Task: estimate the ML-PBE0 result for Fe_{Ga} in monoclinic gallium oxide (Ga2O3) in C2/m, No. 12 (remark: further charges may be stable).
Answer: acceptor ionization energy (0/−) 3.94 eV

Task: estimate the ML model of a learned potential result for a-Si–Sr–O–N (27.6 at.% Si, 11.3 at.% Sr, 50.8 at.% O and 10.4 at.% N).
Answer: volumetric mass density 3.12 g/cm^3

Q: What does ML-r²SCAN give for monoclinic AsCa2ClO8S in P21/m, No. 11?
A: The formation energy per atom is -2.18 eV per atom.

Q: What does ML-r²SCAN, quasi-harmonic to first order give for cubic BiMn6Sb in Pm-3, No. 200?
A: The average linear CTE at room temperature (r2SCAN) is 19.9 10⁻⁶/K.

Task: estimate the ML-r²SCAN result for orthorhombic Ag2NbRbS4 in I222, No. 23.
Answer: bulk modulus B 22.3 GPa

Q: What does ML-HSE06 give for Ba3Mo2O9 in C2/c?
A: The formation energy per atom is -2.56 eV per atom.

Task: estimate the ML-r²SCAN result for orthorhombic MnNi2S3 in Fdd2, No. 43.
Answer: bulk modulus B 71 GPa

Task: estimate the ML-r²SCAN with HSE06 band edges result for AlN(000-1) contacted by RhTe (remark: this method failed a lab check).
Answer: n-type SBH 3.54 eV